Learned estimates of DFT results for real and hypothetical materials (not first-principles results):

Q: What does ML-r2SCAN+rVV10 with HSE06 band edges give for PbTe(100) with an Ag(111) overlayer (remark: this method failed a lab check)?
A: The E_c − E_F at the interface is -0.37 eV.

Q: What does ML-r2SCAN+rVV10 with HSE06 band edges give for hexagonal BN(0001) with a MgAg(111) overlayer (remark: this method failed a lab check)?
A: The E_c − E_F at the interface is 1.93 eV.

Q: What does ML-r2SCAN+rVV10 with HSE06 band edges give for AlN(0001)A with an Y2BiO2(103) overlayer (remark: this method failed a lab check)?
A: The E_c − E_F at the interface is 2.51 eV.

Q: What does ML-r2SCAN+rVV10 with HSE06 band edges give for I4/mcm CuAl2(110) on Ibam Ba2ZnSb2(010) (remark: this method failed a lab check)?
A: The E_c − E_F at the interface is 0.22 eV.

Task: estimate the ML-r2SCAN+rVV10 with HSE06 band edges result for Ag2ZnSiS4(010) with a Cu(100) overlayer (remark: this method failed a lab check).
Answer: E_c − E_F at the interface 1.24 eV

Task: estimate the ML-r2SCAN+rVV10 with HSE06 band edges result for P-3m1 Sb2Te(0001) on P63/mmc MoSe2(0001) (remark: this method failed a lab check).
Answer: E_c − E_F at the interface 0.49 eV

Task: estimate the ML-r2SCAN+rVV10 with HSE06 band edges result for MgSe2(100) with a NbAs(001) overlayer (remark: this method failed a lab check).
Answer: E_c − E_F at the interface 1.48 eV

Task: estimate the ML-r2SCAN+rVV10 with HSE06 band edges result for Fddd TiSi2(001) on P3121 Te(10-10) (remark: this method failed a lab check).
Answer: E_c − E_F at the interface 0.33 eV

Task: estimate the ML-r2SCAN+rVV10 with HSE06 band edges result for NaCl(100) with a VB2(10-11) overlayer (remark: this method failed a lab check).
Answer: E_c − E_F at the interface 2.81 eV

Task: estimate the ML-r2SCAN+rVV10 with HSE06 band edges result for orthorhombic perovskite BaTiO3(100) with a PdAs2(100) overlayer (remark: this method failed a lab check).
Answer: E_c − E_F at the interface 0.44 eV

Q: What does ML-r2SCAN+rVV10 with HSE06 band edges give for cubic ZnS(110) with a TiC(100) overlayer (remark: this method failed a lab check)?
A: The E_c − E_F at the interface is 1.80 eV.

Task: estimate the ML-r2SCAN+rVV10 with HSE06 band edges result for CaO(100) with a Pt(100) overlayer (remark: this method failed a lab check).
Answer: E_c − E_F at the interface 2.88 eV

Task: estimate the ML-r2SCAN+rVV10 with HSE06 band edges result for SnO(001) with a Ta2C(01-11) overlayer (remark: this method failed a lab check).
Answer: E_c − E_F at the interface -0.19 eV

Q: What does ML-r2SCAN+rVV10 with HSE06 band edges give for GdScO3(001) with a Mg(0001) overlayer (remark: this method failed a lab check; 4f levels left out)?
A: The E_c − E_F at the interface is 2.16 eV.

Task: estimate the ML-r2SCAN+rVV10 with HSE06 band edges result for BiCuS2(001) with a CuAu(001) overlayer (remark: this method failed a lab check).
Answer: E_c − E_F at the interface 0.04 eV

Q: What does ML-r2SCAN+rVV10 with HSE06 band edges give for Fm-3m Ca(110) on P42/mnm SnO2(100) (remark: this method failed a lab check)?
A: The E_c − E_F at the interface is -0.78 eV.

Q: What does ML-r2SCAN+rVV10 with HSE06 band edges give for HfGeTe4(010) with a Co2MnSi(110) overlayer (remark: this method failed a lab check)?
A: The E_c − E_F at the interface is 0.35 eV.

Q: What does ML-r2SCAN+rVV10 with HSE06 band edges give for cubic C(100) with a TiW(100) [bcc (100)] overlayer (remark: this method failed a lab check)?
A: The E_c − E_F at the interface is 4.16 eV.

Task: estimate the ML-r2SCAN+rVV10 with HSE06 band edges result for P63/mmc Mg(10-11) on Fm-3m ThO2(111) (remark: this method failed a lab check).
Answer: E_c − E_F at the interface 1.44 eV

Q: What does ML-r2SCAN+rVV10 with HSE06 band edges give for Ba2OTe(001) with a NbP(103) overlayer (remark: this method failed a lab check)?
A: The E_c − E_F at the interface is 1.27 eV.

Q: What does ML-r2SCAN+rVV10 with HSE06 band edges give for GdGaO3(001) with a TiRu(110) overlayer (remark: this method failed a lab check; 4f levels left out)?
A: The E_c − E_F at the interface is 1.99 eV.

Task: estimate the ML-r2SCAN+rVV10 with HSE06 band edges result for monoclinic HfO2(11-1) with a W2C(101) overlayer (remark: this method failed a lab check).
Answer: E_c − E_F at the interface 1.70 eV

Task: estimate the ML-r2SCAN+rVV10 with HSE06 band edges result for Fm-3m ScS(100) on P42/mnm ZnSb2O6(100), fit 3 (remark: this method failed a lab check).
Answer: E_c − E_F at the interface -0.55 eV

Task: estimate the ML-r2SCAN+rVV10 with HSE06 band edges result for AgInS2(101) with a Cu3Sn(001) overlayer (remark: this method failed a lab check).
Answer: E_c − E_F at the interface 0.23 eV